Estimated by a model fitted to DFT

P-62m Pt2Ge(11-21) on Im-3m Na(111)
functional: ML-estimated r2SCAN+rVV10
work of separation: 1.73 J/m²

Pnma PtSi(100) on P-3m1 Ge2As2Te5(0001)
functional: ML-estimated r2SCAN+rVV10
remark: this method failed a lab check: work of separation
work of separation: 0.81 J/m²

I41md TaP(101) on P-3m1 SiTe2(0001)
functional: ML-estimated r2SCAN+rVV10
work of separation: 1.3 J/m²

Pd$_2$Ge(11$\bar{2}$1) on top of pentatantalum trisilicide (101)
functional: ML-estimated r2SCAN+rVV10
work of separation: 3.7 J/m²

platinum(100) on top of magnesium silicon arsenide (101)
functional: ML-estimated r2SCAN+rVV10
remark: this method failed a lab check: work of separation
work of separation: 3.12 J/m²

Fm-3m TaC(100) on P-4m2 CdZnTe2(100) [zincblende (110)]
functional: ML-estimated r2SCAN+rVV10
remark: this method failed a lab check: work of separation
work of separation: 0.65 J/m²

LaZn$_5$(10$\bar{1}$0) on top of silver(100)
functional: ML-estimated r2SCAN+rVV10
work of separation: 2.1 J/m²

scandium tantalate (010) on top of zinc oxide (10$\bar{1}$0)
functional: ML-estimated r2SCAN+rVV10
work of separation: 1.88 J/m²

PdGa(100) on top of LiTa$_3$O$_8$(010)
functional: ML-estimated r2SCAN+rVV10
remark: this method failed a lab check: work of separation
work of separation: 1.11 J/m²

Al$_3$Sc(111) in contact with lithium niobate-structured lithium tantalate (11$\bar{2}$0)
functional: ML-estimated r2SCAN+rVV10
remark: this method failed a lab check: a work of adhesion's change between two substrates
work of separation: 1.54 J/m²

P21/m MoTe2(001) on Pm-3m TiRu(110)
functional: ML-estimated r2SCAN+rVV10
work of separation: 1.89 J/m²

NaRhO$_2$(10$\bar{1}$4) on top of HfPdSn(100)
functional: ML-estimated r2SCAN+rVV10
work of separation: 1.93 J/m²

scandium aluminate (001) on top of iridium trifluoride (01$\bar{1}$2)
functional: ML-estimated r2SCAN+rVV10
work of separation: 2.23 J/m²

Fm-3m HgPo(110) on P-3m1 PtSe2(0001)
functional: ML-estimated r2SCAN+rVV10
work of separation: 0.46 J/m²

Pm-3m YbPd(111) on Fm-3m Co(110)
functional: ML-estimated r2SCAN+rVV10
work of separation: 2.71 J/m²

Im-3m Na(110) on Pnma IrSi(101)
functional: ML-estimated r2SCAN+rVV10
work of separation: 1.76 J/m²